Estimates, from a fitted model

Columns: ML-estimated band gap [electronvolts]; ML-estimated volume per atom [Å³]; ML-estimated formation enthalpy [eV/atom]; ML-estimated modulus of compression [gigapascals]; ML-estimated hardness [GPa]
CoTa1.85Nb0.15O5.85N0.1, 2.96 11.37 -2.66 205 9.2
BiPSe10Sn2Zn2, 1.39 26.9 -0.43 29.2 1.67
Ba3Tb4S9, 2.71 26.8 -2.41 59 2.77
Zn0.1Cd0.9In4Sb4Se, 0.36 32.7 -0.23 47.2 2.30
As2B3RbS10 (space group I4_1/a, #88), 2.75 22.8 -0.51 15.0 1.59
NbCu2.94Ag0.06S4, 2.57 20.5 -0.71 42.1 3.21
CuNiO2, 1.72 9.90 -1.05 148 5.4
Cu0.89Fe0.11O, 1.69 10.84 -0.87 144 5.0
SrB1.88Nd0.12Te4, 1.39 28.5 -0.52 26.1 2.01
Fe0.05Hg1.95SO4, 3.28 16.69 -1.10 35.7 1.93
Cs2Si0.98Ge0.02Ta4O13, 4.04 14.84 -2.99 125 8.4
Sn0.37Ge0.63Te, 0.51 29.0 -0.26 33.9 0.94
Ga2Li2Se6Si, 3.11 23.4 -0.94 35.0 3.21
Al1.4Ga0.6S3, 3.57 21.1 -1.29 48.7 4.60
BiI0.89Cl0.11, 0.22 38.5 -0.34 18.5 0.56
Cu2ZnSn0.92Ge0.08S4, 1.54 19.91 -0.59 72 3.23
LaNbO6Sr2, 3.99 14.84 -3.34 125 6.3
Li5Zn2Sb2As, 1.06 18.84 -0.60 39.2 3.05
BeSn0.2Si0.8P2, 1.87 17.18 -0.43 98 10.7
KPbS3Sc, 1.80 24.7 -1.49 41.5 1.73
Mg0.99Cd0.01Tm2Se4, 2.55 26.9 -1.90 62 2.65
ClHo21Rb6S34, 2.44 26.0 -2.26 53 3.03
SiGe2Se4, 1.82 25.8 -0.37 22.2 1.36
GaAs0.98Sb0.02, 1.32 22.8 -0.40 73 6.6